- Ba2F3Rh4 (space group P21/c): ML-r2SCAN meta-GGA states at Fermi level 0.415 per eV per atom